Note: every value here is a machine-learned estimate of the named method's result; none was calculated or measured. Some random noise has been added.

According to estimated r2SCAN, the segregation energy per atom (most stable interface position minus a position inside the semiconductor) for one palladium atom in an interstitial position placed at the YPt2 (relaxed from COD 2310882)-on-silicon (110) interface (remark: an idealized interface) equals -1.5 eV.
For the segregation energy (best interface site versus semiconductor bulk, negative values favour pile-up) for the vanadium interstitial at an interface site in the ScIr (relaxed from COD 1537629)/silicon (111) stack (remark: an idealized interface), the estimated r2SCAN value is -1.98 eV.
With the estimated r2SCAN functional, the best-site segregation energy (interface minus semiconductor interior) for an interface between barium and silicon (001) containing an interstitial vanadium atom (remark: an idealized interface) works out to -1.44 eV.
The short answer is that the estimated r2SCAN segregation energy per atom (most stable interface position minus a position inside the semiconductor) for a substitutional tin atom located at the germanium (111)/Zr3Si2 boundary (remark: an idealized interface) is -0.7 eV.
Q: What is the estimated r2SCAN energy of segregation (dopant at the optimal interface site minus dopant in the semiconductor) for substitutional arsenic on the Ge site located at the germanium (001)/tantalum (bcc) boundary (remark: an idealized interface)? A: about -1.5 eV.
The dopant segregation energy (best interface site relative to the semiconductor interior, negative if the interface is preferred) that estimated r2SCAN assigns to the Hf_i defect located at the germanium (111)/Er5Si3 (Mn5Si3 type) boundary (remark: an idealized interface) is -2.6 eV.
What does estimated r2SCAN give for the solute segregation energy (energy with the dopant at its preferred interface site less that with it in the semiconductor) of one aluminum atom in place of a host Si atom at the junction of silver and silicon (110) (remark: an idealized interface)? -0.9 eV.
Turning to chlorine at an interstitial site at the plane of contact between ScNiGa2 and silicon (001) (remark: an idealized interface), the estimated r2SCAN interfacial dopant segregation energy amounts to -3.8 eV.
At the estimated r2SCAN level, the segregation energy per dopant atom for interstitial iron at the junction of magnesium and SiGe (001) (remark: an idealized interface) is -1.87 eV.
With exchange and correlation described by estimated r2SCAN, the interface segregation energy (referenced to the dopant inside the semiconductor, negative if the best interface site attracts it) for substitutional aluminum at an interface site in the trichromium silicide/silicon (110) stack (remark: an idealized interface) is -2.14 eV.
Evaluating the segregation energy (final minus initial energy as the dopant leaves the semiconductor interior for the best interface site) for an interface between potassium and silicon (001) containing substitutional gallium (remark: an idealized interface) with estimated r2SCAN gives -0.6 eV.
With the estimated r2SCAN functional, the segregation energy for an interstitial niobium atom at the interface of SiGe (001) with an overlayer of pentatitanium trisilicide (Mn5Si3 type) (remark: an idealized interface) works out to about -2.31 eV.
The estimated r2SCAN data give the segregation energy (dopant energy at the best interface site minus that inside the semiconductor) for sulfur occupying one Ge site at the boundary between germanium (001) and a film of Yb3Si5 (remark: an idealized interface) as about -2.4 eV.
The short answer is that the estimated r2SCAN segregation energy (final minus initial energy as the dopant leaves the semiconductor interior for the best interface site) for Pt3Sn (relaxed from COD 1523555) on germanium (001) with one bismuth atom in place of a host Ge atom at the interface (remark: an idealized interface) is -1.31 eV.
The estimated r2SCAN data give the segregation energy (energy change on moving the dopant from inside the semiconductor to its most stable interface site) for one magnesium atom in place of a host Si atom at the junction of a-Nb2O5 and silicon (001) (remark: an idealized interface; a learned potential made the glass) as about -2.4 eV.
Estimated segregation energy (final minus initial energy as the dopant leaves the semiconductor interior for the best interface site) for the chlorine interstitial placed at the a-Sc0.9Hf0.1O1.55-on-silicon (001) interface (remark: an idealized interface; a learned potential made the glass) (estimated r2SCAN): -6.6 eV.
Applied to the Ti2In5 (relaxed from COD 7222709)/silicon (001) interface with the Ru_i defect (remark: an idealized interface), estimated r2SCAN gives the dopant segregation energy (positive if the dopant prefers the semiconductor interior to every interface site) as -2.3 eV.
